Learned estimates of DFT results for real and hypothetical materials (not first-principles results):

At the ML-r²SCAN+rVV10 level, a-Nb0.42La0.29Al0.17Bi0.12O1.92 (remark: a learned potential made the glass) shows a formation energy per atom of -3.1 eV atom⁻¹. At the ML-r²SCAN+rVV10 level, amorphous S58P30Ca8Ba4 oxide (remark: a learned potential made the glass) shows a formation energy per atom of -2.1 eV atom⁻¹. According to ML-r²SCAN+rVV10, a-Ge22S6Se19Te53 (remark: a learned potential made the glass) has a formation energy per atom of 0.0 eV atom⁻¹. According to ML-r²SCAN+rVV10, a-Zr0.57Bi0.38Si0.05O1.81 (remark: a learned potential made the glass) has a formation energy per atom of -2.8 eV atom⁻¹. At the ML-r²SCAN+rVV10 level, amorphous Ge50Zn50 oxide (remark: a learned potential made the glass) shows a formation energy per atom of -1.7 eV atom⁻¹. According to ML-r²SCAN+rVV10, a-Zn0.54Mg0.21Si0.19Ga0.06O1.22 (remark: a learned potential made the glass) has a formation energy per atom of -2.2 eV atom⁻¹. According to ML-r²SCAN+rVV10, amorphous Mg84B11Ti5 oxynitride with 35% N (remark: a learned potential made the glass) has a formation energy per atom of -2.1 eV atom⁻¹. According to ML-r²SCAN+rVV10, a-TeMgHfOxNy (Te:Mg:Hf = 47:30:23, O:N = 50:50) (remark: a learned potential made the glass) has a formation energy per atom of -1.5 eV atom⁻¹. At the ML-r²SCAN+rVV10 level, amorphous Zr45Nb26Ge24Ga5 oxide (remark: a learned potential made the glass) shows a formation energy per atom of -2.9 eV atom⁻¹. At the ML-r²SCAN+rVV10 level, amorphous Si29Ge28Y28C15 oxynitride with 28% N (remark: a learned potential made the glass) shows a formation energy per atom of -2.3 eV atom⁻¹. At the ML-r²SCAN level, Co54Fe40Hf6 metallic glass (remark: a learned potential made the glass) shows a formation energy per atom of 0.0 eV atom⁻¹. According to ML-r²SCAN, B30Co52W18 metallic glass (remark: a learned potential made the glass) has a formation energy per atom of 0.0 eV atom⁻¹. According to ML-r²SCAN+rVV10, amorphous Hf/Ba-doped Y2O3 (9 cation % Hf and 7 cation % Ba) (remark: a learned potential made the glass) has a formation energy per atom of -3.8 eV atom⁻¹. According to ML-r²SCAN+rVV10, a-Ga25Ge9S37Te29 (remark: a learned potential made the glass) has a formation energy per atom of -0.4 eV atom⁻¹. At the ML-r²SCAN+rVV10 level, amorphous Y41Zr37Hf22 oxide (remark: a learned potential made the glass) shows a formation energy per atom of -3.8 eV atom⁻¹. According to ML-r²SCAN+rVV10, amorphous Zn43Se22In20W15 oxide (remark: a learned potential made the glass) has a formation energy per atom of -1.7 eV atom⁻¹. According to ML-r²SCAN, Ca43Ti57 metallic glass (remark: a learned potential made the glass) has a formation energy per atom of 0.3 eV atom⁻¹. At the ML-r²SCAN+rVV10 level, a-In0.62W0.18Si0.12Zn0.08O1.79 (remark: a learned potential made the glass) shows a formation energy per atom of -2.0 eV atom⁻¹. According to ML-r²SCAN+rVV10, a-Si0.53Nb0.25In0.22O2.015 (remark: a learned potential made the glass) has a formation energy per atom of -2.7 eV atom⁻¹. According to ML-r²SCAN+rVV10, amorphous Si84Y16 oxynitride with 73% N (remark: a learned potential made the glass) has a formation energy per atom of -1.7 eV atom⁻¹. At the ML-r²SCAN+rVV10 level, a-Si0.53B0.28P0.19O1.955 (remark: a learned potential made the glass) shows a formation energy per atom of -2.7 eV atom⁻¹. At the ML-r²SCAN+rVV10 level, a-Ta0.8Y0.13Hf0.07O2.335 (remark: a learned potential made the glass) shows a formation energy per atom of -3.2 eV atom⁻¹. At the ML-r²SCAN+rVV10 level, a-Ge14Sb33Te40Zr13 (remark: a learned potential made the glass) shows a formation energy per atom of -0.1 eV atom⁻¹. According to ML-r²SCAN+rVV10, a-As30Fe10Sb9Se51 (remark: a learned potential made the glass) has a formation energy per atom of -0.1 eV atom⁻¹. At the ML-r²SCAN+rVV10 level, a-In0.35Mg0.32Ga0.28Sn0.05O1.365 (remark: a learned potential made the glass) shows a formation energy per atom of -2.1 eV atom⁻¹. According to ML-r²SCAN+rVV10, a-Se63Zr37 (remark: a learned potential made the glass) has a formation energy per atom of -1.4 eV atom⁻¹. At the ML-r²SCAN+rVV10 level, a-Si0.61Nb0.18B0.15Ti0.06O2.015 (remark: a learned potential made the glass) shows a formation energy per atom of -2.9 eV atom⁻¹. According to ML-r²SCAN+rVV10, amorphous In8Sn5Se87 (remark: a learned potential made the glass) has a formation energy per atom of -0.1 eV atom⁻¹. According to ML-r²SCAN, Co50Cr23Zr27 metallic glass (remark: a learned potential made the glass) has a formation energy per atom of 0.1 eV atom⁻¹. According to ML-r²SCAN+rVV10, a-Zr0.64Ta0.25Hf0.11O2.125 (remark: a learned potential made the glass) has a formation energy per atom of -3.5 eV atom⁻¹. At the ML-r²SCAN+rVV10 level, amorphous Ba9Sb5Se68S18 (remark: a learned potential made the glass) shows a formation energy per atom of -0.2 eV atom⁻¹. According to ML-r²SCAN+rVV10, amorphous B93W7 oxynitride with 18% N (remark: a learned potential made the glass) has a formation energy per atom of -2.2 eV atom⁻¹.